Estimated by a model fitted to DFT

Crystal; Symmetry; Case; Functional; Result
θ-Al2O3; C2/m; Lu on Al's site next to N on O's site; ML-estimated HSE06; E_bind for neutral defects (energy released on pairing) -0.09 eV
wurtzite gallium mononitride; -; F in an interstitial position adjacent to a Hf-on-Ga substitution; surrogate HSE06; E_bind for Fermi energy at the valence band edge (energy released on pairing) 0.01 eV
4H-carborundum; -; Fe in an interstitial position adjacent to the Si vacancy; ML-HSE06; E_bind for V_Si[0] + Fe_i[+] ⇌ (V_Si-Fe_i)[+] (energy released on pairing) 3.16 eV
monoclinic ZrO2; P21/c; Ca on Zr's site next to a vacancy of Zr; ML-HSE06; E_bind for Fermi level at the host's own trapped hole's level (energy released on pairing) 1.23 eV
cubic yttrium sesquioxide; -; F in an interstitial position adjacent to a Li-on-Y substitution; surrogate HSE06; E_bind for neutral defects (energy released on pairing) 1.52 eV
wurtzite aluminium nitride; -; Al self-interstitial adjacent to a Zr-on-Al substitution; ML-predicted HSE06; E_bind for Zr_Al[+] + Al_i[2+] ⇌ (Zr_Al-Al_i)[3+] (energy released on pairing) -0.2 eV
bixbyite scandium sesquioxide; -; Li-on-Sc substitution adjacent to a C-on-Sc substitution; estimated HSE06; E_bind for Fermi energy at mid-gap (energy released on pairing) 1.12 eV
InGaZnO4; P2/m; B on Ga's site next to W on Ga's site, an ordered alloy; ML-estimated HSE06; E_bind for B_Ga[0] + W_Ga[3+] ⇌ (B_Ga-W_Ga)[3+] (energy released on pairing) 0.43 eV
low quartz (silicon(IV) oxide); -; Cu in an interstitial position adjacent to Cu in an interstitial position; ML-HSE06; E_bind for Cu_i[-] + Cu_i[+] ⇌ (Cu_i-Cu_i)[0] (energy released on pairing) 2.58 eV
3C-gallium monophosphide; -; B-on-Ga substitution adjacent to a B-on-Ga substitution; ML-HSE06; E_bind for Fermi energy at the conduction band edge (energy released on pairing) -0.16 eV
cubic diindium trioxide; -; Co in an interstitial position adjacent to a Mg-on-In substitution; surrogate HSE06; E_bind for Mg_In[-] + Co_i[+] ⇌ (Mg_In-Co_i)[0] (energy released on pairing) 0.72 eV
orthorhombic HfO2 (hafnium(IV) oxide); Pca2_1; Ni-on-Hf substitution adjacent to a Mo-on-Hf substitution; ML-HSE06; E_bind for Fermi level at the host's own trapped hole's level (energy released on pairing) -0.18 eV